Learned estimates of DFT results for materials that may not exist (not simulated directly)

According to ML-r2SCAN meta-GGA, triclinic V2Pd13 (P-1, triclinic) has a visible light transmittance of a 10 nm film of 14.4 %.

According to ML-r²SCAN+rVV10, amorphous Ge16Te64S20 (remark: a learned potential made the glass) has a mean coordination of 2.4.

According to ML-r²SCAN + SOC, RbK2PrPb4 (Cmcm) has a conduction-band spin splitting Δc of 0.0 meV.

At the ML-r2SCAN meta-GGA level, monoclinic Na3Mg2Ti2AgSe8 (C2/c, monoclinic) shows a n_max − n_min of 0.674.

According to ML-r²SCAN shifted to the HSE06 gap, Rb2Sr5V4GeO20 (R3) has an absorption coefficient at 589 nm from direct transitions of 0.0 per μm.

According to ML-r2SCAN meta-GGA, monoclinic CaZrZn11 (C2/m, monoclinic) has a N(EF) of 0.268 per eV per atom.

At the ML-r2SCAN meta-GGA level, LaGd2O4Ge (P4/mmm) shows an elastic tensor component C13 of 57 GPa.

At the ML-r²SCAN shifted to the HSE06 gap level, BaBe3S4 (P-62c) shows an optical birefringence (λ → ∞) of 0.029.

At the ML-r2SCAN meta-GGA level, monoclinic Sc3Au2Ti4 (C2/m, monoclinic) shows a wavelength of the dip in reflectivity of 455 nm.

According to ML-r²SCAN+U, ScCrV2O8 (C2/m) has a logarithmic derivative of the magnetic moment with respect to volume of 0.15.

According to ML-r2SCAN meta-GGA, trigonal Ca3P6O6Br8 (P-3, trigonal) has an in-plane electron effective mass m*ab of 2.85 mₑ.

At the ML-r²SCAN+rVV10 level, monoclinic SrPd3PbSe4S2 (Pm, monoclinic) shows a phonon free energy at 600 K of -180 meV per atom.

At the ML-r2SCAN meta-GGA level, Zn3Cu4Ag2Ge3S12 (P21) (at 300 K) shows a frequency ω at which the normalized cumulative κL reaches 90% of 65.3 cm⁻¹.

At the ML-r2SCAN meta-GGA level, rhombohedral ZrMg2Pd4Zn (R-3m, rhombohedral) shows a R(650 nm) of 51.5 %.

According to ML-r2SCAN meta-GGA, SrMnOS (P63mc) has a hole effective mass along the c axis of 9.2 mₑ.

According to ML-r2SCAN meta-GGA, orthorhombic RbAuS (Cmcm, orthorhombic) has a net magnetization of 0.000 μB per atom.